# Surrogate-model predictions for possibly hypothetical materials

Ti3Ga/BAs(110) by ML-r2SCAN → specific interfacial energy 0.3 J/m^2
BiPtBa2N [P4/mmm, No. 123] by ML-r2SCAN+rVV10 → bulk elastic modulus 58 GPa
ordered In0.25Ga0.75Sb [P-43m, No. 215] by ML-r2SCAN → hole mass 0.30 mₑ
GeSi2 [P2_1/c, No. 14], at 300 K by ML-r2SCAN → isotopically pure κ_ph 48 W m-1 K-1
a-Si0.48B0.36Al0.16O1.74 by ML-r2SCAN with HSE06's shift (remark: a learned potential made the glass; this method failed a lab check) → estimated optical band gap E_g from the Tauc plot 7.5 eV
β-Al0.75In0.5Ga0.75O3–β-Al1.25In0.25Ga0.5O3 heterointerface, pseudomorphic on β-AlGaO3(010) by an ML model of a dielectric-dependent hybrid + spin-orbit coupling (remark: this method failed a lab check) → conduction band offset of β-Al1.25In0.25Ga0.5O3 with respect to β-Al0.75In0.5Ga0.75O3 0.9 eV
wolframite NbInO4, Cu interstitial defect, in the growth that favours it most by ML-r2SCAN with HSE06 band edges (remark: further charges may be stable) → defect formation energy at mid-gap 1.4 eV
GaS monolayer/Ti2CCl2 by ML-r2SCAN+rVV10 with HSE06 band edges (remark: this method failed a lab check) → Φ_Bn 1.1 eV